Surrogate-model predictions for possibly hypothetical materials (not calculations)

Compound; Space group; Functional; Remark; R2SCAN gap with the coupling [eV]
Li2CaTiO4; P3121; ML-r2SCAN + spin-orbit coupling; -; 5.0
MnZnSnF₆; P312; ML-r2SCAN + spin-orbit coupling; -; 3.3
BeGeTeO₆; P4₂nm; ML-r2SCAN + spin-orbit coupling; -; 2.3
Na2HgSiO4; I-4; ML-r2SCAN + spin-orbit coupling; -; 1.9
Y₂Cu₂O₂TeSe; P4mm; ML-r2SCAN + spin-orbit coupling; -; 1.4
CoBO₃; C2/c; ML-r2SCAN + spin-orbit coupling; -; 1.2
C₁₀H₁₆Ag₂O₄; P2₁; ML-r2SCAN + spin-orbit coupling; -; 3.4
Cs3Sb; P63/mmc; ML-r2SCAN + spin-orbit coupling; -; 0.5
Ba₁₀Na₂La₂TeSe₁₃; C222₁; ML-r2SCAN + spin-orbit coupling; -; 2.0
FrCaH₃; Pm3̄m; ML-r2SCAN + spin-orbit coupling; -; 3.3
H₁₀C₄BrCl₃O₆; P2₁/c; ML-r2SCAN + spin-orbit coupling; -; 4.2
BaSnS₃; P1̄; ML-r2SCAN + spin-orbit coupling; -; 2.1
RbSmPo₂; R3̄m; ML-r2SCAN + spin-orbit coupling; 4f levels left out; 0.7
Hg₃PSe₄Br; P6₃mc; ML-r2SCAN + spin-orbit coupling; -; 1.5
CsZnSb; P6̄m2; ML-r2SCAN + spin-orbit coupling; -; 0.7
Sc₂S₃; Immm; ML-r2SCAN + spin-orbit coupling; -; 1.5
Tl₄FBr₃; Cmmm; ML-r2SCAN + spin-orbit coupling; -; 2.0
Cd₃ZnSe₄; P4/mmm; ML-r2SCAN + spin-orbit coupling; -; 0.3
CsAl₂H₁₈I₂N₆Cl₁₁; I4/mmm; ML-r2SCAN + spin-orbit coupling; -; 3.3
KPbLaBr₆; P3̄1c; ML-r2SCAN + spin-orbit coupling; -; 3.7
TlGaSnSe4; I-4; ML-r2SCAN + spin-orbit coupling; -; 1.7
Ge7SiO16; P2; ML-r2SCAN + spin-orbit coupling; -; 4.0
LiPO₃NH₃; R3; ML-r2SCAN + spin-orbit coupling; -; 6.3
KLa(NH₂)₄; C2/c; ML-r2SCAN + spin-orbit coupling; -; 3.1